Machine-learning estimates, not calculations

formula & space group & case & theory & result \\
\hline
α-Al2O3 & - & 1NN complex of the Cl_O substitutional defect with a single Sc atom replacing Al & ML-estimated HSE06 & binding energy when E_F lies at mid-gap 0.27 eV \\
m-ZrO2 & - & Na replacing a Zr atom beside a Ge atom occupying a Zr site & estimated HSE06 & binding energy, neutral complex from neutral partners 1.47 eV \\
bulk hexagonal BN & - & complex of a K_B substitution and Li at a B site & ML-estimated HSE06 & binding energy (positive if they attract) (between neutral defects) 3.82 eV \\
4H-SiC & - & Li_i interstitial beside Be in place of one Si atom & ML-predicted HSE06 & pair binding energy at total charge 0 1.46 eV \\
monoclinic HfO2 & - & vacant hafnium site paired with a sodium atom at an interstitial site & surrogate HSE06 & defect-pair binding energy for v_Hf(0) + Na_i(+1) → v_Hf–Na_i(+1) 1.93 eV \\
Hf0.5Zr0.5O2 in hafnia's polar orthorhombic form, with Hf and Zr in alternate (001) planes & - & Na_Hf substitutional defect and one Si atom in place of a host Hf atom on neighbouring sites & estimated HSE06 & binding energy (Fermi level at mid-gap) 0.81 eV \\
wurtzite AlN & - & Al in place of one N atom paired with a N interstitial & ML-estimated HSE06 & binding energy (positive if they attract) (Fermi level at the conduction band's bottom) 0.21 eV \\
β-Si3N4 & - & nearest-neighbour configuration of Sn occupying one Si site and Zr occupying one Si site & estimated HSE06 & binding energy of the complex formed via Sn_Si(-2) + Zr_Si(0) → Sn_Si–Zr_Si(-2) 0.48 eV \\
silicon & - & interstitial Mn as a nearest neighbour of interstitial Cu & ML-HSE06 & fixed-charge binding energy (q = 0) 0.87 eV \\
zinc-blende BAs & - & single Ca atom replacing B immediately neighbouring a single Co interstitial & ML-predicted HSE06 & binding energy for all-neutral constituents 1.98 eV \\
wurtzite GaN & - & single Zn atom replacing Ga directly beside the Ti_Ga substitutional defect & surrogate HSE06 & Fermi-level-dependent binding energy at the conduction band's bottom 0.28 eV \\
diamond & - & B on the C sublattice next to Ga occupying one C site & surrogate HSE06 & fixed-charge binding energy for B_C(-1) + Ga_C(+1) → B_C–Ga_C(0) 2.36 eV \\
2H-WS2 & - & substitutional C on the S site and one C atom in an interstitial position side by side & ML-estimated HSE06 & binding energy of the neutral pair 4.4 eV \\
bixbyite Y2O3 & - & Si_O-Cl_i complex & ML-predicted HSE06 & neutral complex dissociation energy 1.98 eV \\
Cu2O & Pn-3m & first-neighbour pair formed by a single Ta atom replacing Cu and H at an interstitial site & ML-HSE06 & fixed-charge binding energy for Ta_Cu(+1) + H_i(-1) → Ta_Cu–H_i(0) 1.15 eV \\
crystalline InGaZnO4, with Ga and Zn ordered in rows & - & Mg_Ga-Na_i complex & ML-HSE06 & energy released by the reaction Mg_Ga(0) + Na_i(+1) → Mg_Ga–Na_i(+1) 0.14 eV \\
diamond-cubic Ge & Fd-3m & Be-on-Ge substitution adjacent to a single B atom replacing Ge & estimated HSE06 & binding energy evaluated at mid-gap -0.87 eV \\
zinc-blende InP & - & interstitial In beside a Fe atom at an interstitial site & surrogate HSE06 & energy released by the reaction Fe_i(+1) + In_i(+3) → Fe_i–In_i(+4) -0.74 eV \\
β-Ga2O3 & - & Ga atom at an interstitial site paired with an extra, interstitial Li atom & ML-predicted HSE06 & binding energy (Fermi level at mid-gap) -0.84 eV \\
anatase TiO2 & - & single Be interstitial next to Mg substituting for Ti & estimated HSE06 & binding energy at E_F = mid-gap 0.59 eV \\
zinc-blende SiGe & F-43m & fluorine in place of one germanium atom beside arsenic replacing a silicon atom, an ordered alloy & ML-HSE06 & pair binding energy at total charge -1 1.68 eV \\
CuAu-I ordered InGaAs2 & - & first-neighbour pair formed by substitutional P on the Ga site and an extra H atom between lattice sites, an ordered alloy & ML-HSE06 & binding energy with the Fermi level at the conduction band's bottom 0.97 eV \\